Estimates, from a fitted model

# ML-estimated hardness H [HV]; ML-estimated shear modulus [GPa]; ML-estimated formation enthalpy [eV/atom]
LuC12 is 2800 130 0.01
V6P is 900 90 -0.39
Ag0.44Cu0.66Pt0.83Pd0.14Bi0.97S2.96 is 140 21 -0.37
AuSTe is 140 18 -0.06
V6B5 is 2500 210 -0.80
BaSbSe is 210 20 -1.44
Ti0.85Li0.15N is 2400 170 -1.70
FeSbZn is 390 41 -0.11
Zr0.33Rh0.67 is 718 80 -0.68
ScRh3B0.1C0.9 is 513 90 -0.58
Rb2HgO1.5S0.5 is 110 11 -1.18
Co5Si2.88C0.12 is 1000 90 -0.44
Pt3Si4 is 1000 62 -0.53
FeCoO4 is 900 55 -1.22
Os12Bi5 is 533 70 0.39
K0.04La0.96Mn0.93Sb2 is 220 31 -0.84
Zn7Pd3 is 420 44 -0.43
YCoB4 is 2100 160 -0.65
Ba2.15Au5B1.9Gd0.1 is 300 22 -0.45
Hf0.23Ti0.77B2 is 2500 260 -1.08
CdRu is 200 59 0.20
Mg4Cu2O (Fd-3m, No. 227) is 550 42 -0.73
Cs5Se3 is 51 6.5 -1.26
Ta0.2Se0.8 is 220 26 -0.58
Cu0.87Sb0.13 is 410 41 -0.02
Ti0.03V0.97C is 3200 200 -0.54
FePrNi is 380 24 -0.17
Te5As (R32, No. 155) is 72 13 -0.02
Ti0.3Pt1.7 (Pmma, No. 51) is 320 90 -0.51
GdGa6 is 340 38 -0.35
Bi1.17Si0.2Cr0.55Pt is 360 31 -0.27
Li2EuSiO4 is 651 53 -3.01